Estimated by a model fitted to DFT

m-HfO2, nearest-neighbour configuration of a vacancy on the Hf sublattice and one Mo atom in place of a host Hf atom; estimated HSE06; binding energy (positive if they attract) (Mo_Hf(-1) + v_Hf(-4) → Mo_Hf–v_Hf(-5)) -0.71 eV